Machine-learning estimates, not calculations

Calculations on the Ga_O-H_i pair in wurtzite ZnO [P63mc] with estimated HSE06 yield a binding energy of the complex formed via Ga_O(+3) + H_i(+1) → Ga_O–H_i(+4) of -1.12 eV.
With surrogate HSE06, we obtain for Te substituting for Si next to Zr at a site normally held by Si in 4H-SiC (remark: shallow levels aren't counted) a 0/-1 ionization level above the VBM of 2.87 eV.
Calculations on the first-neighbour pair formed by an interstitial Cu atom and Al substituting for Hf in monoclinic HfO2 with ML-estimated HSE06 yield a complex binding energy with E_F at the conduction band's bottom of 0.47 eV.
Calculations on a V_O vacancy paired with a N atom at an interstitial site in beta-Ga2O3 [C2/m] with ML-HSE06 (remark: shallow levels aren't counted) yield a +3/+1 level below the conduction band minimum of 3.02 eV.
With ML-estimated HSE06, we obtain for a Mn interstitial beside a W atom occupying a Zr site in monoclinic ZrO2 [P21/c] (remark: shallow levels aren't counted) a depth of the -2/-3 level below the CBM of 0.11 eV.
Calculations on the nearest-neighbour configuration of Fe on the Sr sublattice and Mg substituting for Ti in tetragonal SrTiO3 with estimated HSE06 (remark: shallow levels aren't counted) yield a CBM-referenced depth of ε(+2/+1) of 3.01 eV.
Calculations on Ag on Al's site next to interstitial N in alpha-Al2O3 [R-3c] with estimated HSE06 (remark: shallow levels aren't counted) yield a transition level above valence band (+1/0) of 1.56 eV.
Calculations on the Sn_In-Zn_In complex in In0.5Ga0.5As, with In and Ga in alternate (001) planes (the real alloy is mostly random) with ML-estimated HSE06 yield a binding energy of the complex formed via Sn_In(+1) + Zn_In(-1) → Sn_In–Zn_In(0) of 0.25 eV.
With ML-estimated HSE06, we obtain for Cl occupying one N site as a nearest neighbour of the Al_Ga substitutional defect in wurtzite GaN a fixed-charge binding energy (q = 0) of 0.15 eV.
With ML-predicted HSE06, we obtain for Bi replacing a C atom paired with a H interstitial in cubic diamond (C) a reaction energy gain for Bi_C(+1) + H_i(+1) → Bi_C–H_i(+2) of -0.24 eV.
With surrogate HSE06, we obtain for the O_N-Sb_Si pair in β-Si3N4 [P63/m] a binding energy of the pair in charge state +2 of -0.84 eV.
With ML-HSE06, we obtain for the nearest-neighbour configuration of Sc substituting for In and the Zn-on-In substitution in zinc-blende InP a binding energy at E_F = mid-gap of -0.01 eV.
Calculations on the nearest-neighbour pair of a single P atom replacing Ge and the Cu_i defect in rutile GeO2 with ML-estimated HSE06 yield a binding energy (positive if they attract) (P_Ge(-1) + Cu_i(+1) → P_Ge–Cu_i(0)) of 1.69 eV.
Calculations on La(Ni) diffusing via V(Ni) in orthorhombic NiSi with ML-r2SCAN yield a migration energy of 2.75 eV.
Calculations on Fe substituting for Si immediately neighbouring one H atom in an interstitial position in SiGe, ordered as zinc blende (the real alloy is random) with ML-predicted HSE06 yield a binding energy for all-neutral constituents of 0.68 eV.
With ML-r2SCAN, we obtain for migration of interstitial Hf in GaAs [F-43m] (zinc-blende, charge +2) a migration energy of 1.78 eV.
Calculations on a Fe_La substitution paired with Ga substituting for La in hexagonal La2O3 with surrogate HSE06 (remark: shallow levels aren't counted) yield a thermodynamic charge transition level (-1/-3) from the valence band of 4.38 eV.
With ML-estimated HSE06, we obtain for S occupying one N site and Y on the Si sublattice on neighbouring sites in orthorhombic Si2N2O (remark: shallow levels aren't counted) a ε(+2/+1) above the valence band maximum of 0.02 eV.
Calculations on interstitial Fe atoms with charge +1 in WSe2 (bulk 2H) with ML-predicted r2SCAN yield a rate-limiting migration barrier of 0.84 eV.
With surrogate HSE06, we obtain for the Cu_Mo-Re_Mo pair in 2H-MoS2 [P63/mmc] a complex binding energy for total charge -2 of 1.03 eV.
With ML-estimated HSE06, we obtain for Mo_int^+6 in SnO2 (rutile) a kinetic barrier to long-range diffusion of 1.37 eV.
Calculations on the first-neighbour pair formed by N at a site normally held by Si and an extra Cr atom between lattice sites in diamond cubic Si [Fd-3m] with surrogate HSE06 yield a complex binding energy, N_Si(0) + Cr_i(+1) → N_Si–Cr_i(+1) of 1.19 eV.
Calculations on hafnium on the magnesium site paired with a K_i interstitial in periclase (MgO) with ML-estimated HSE06 (remark: shallow levels aren't counted) yield a transition level for +2/+1 relative to the VBM of 5.19 eV.
Calculations on the B_Zn-Co_i pair in zinc-blende ZnS [F-43m] with ML-predicted HSE06 yield a binding energy in the neutral charge state of 1.55 eV.
Calculations on P substituting for Y next to an O vacancy in bixbyite Y2O3 with ML-estimated HSE06 yield a pair binding energy at total charge 0 of 1.1 eV.
Calculations on substitutional cadmium on the boron sublattice next to a tungsten atom occupying a boron site in cubic BAs [F-43m] with estimated HSE06 yield a neutral binding energy of 1.44 eV.
Calculations on the first-neighbour pair formed by the Cu interstitial and an extra Li atom between lattice sites in diamond-cubic Ge [Fd-3m] with surrogate HSE06 (remark: shallow levels aren't counted) yield a ε(+2/0) referenced to the valence band edge of 0.64 eV.
Calculations on a vacancy of Hf next to a vacancy of Hf in HfZrO4 [Pc] (an ordered alloy) with ML-HSE06 (remark: shallow levels aren't counted) yield a (-3/-4) level measured from the valence band maximum of 2.1 eV.
With surrogate HSE06, we obtain for a vacancy of O next to interstitial Cl in wurtzite BeO [P63mc] a binding energy (positive if they attract) (between neutral defects) of 2.65 eV.
Calculations on W occupying one La site immediately neighbouring a single Ni interstitial in rhombohedral LaAlO3 with ML-predicted HSE06 yield a binding energy (Fermi level at the conduction band's bottom) of 1.91 eV.
Calculations on a complex of Sn substituting for In and Y in place of one In atom in crystalline InGaZnO4, with Ga and Zn ordered in rows with ML-predicted HSE06 yield a binding energy for all-neutral constituents of 0.04 eV.
Calculations on S_O bound to a nearest-neighbour O vacancy with charge 0 in rhombohedral LiTaO3 with ML-r2SCAN yield a rate-limiting migration barrier of 3.44 eV.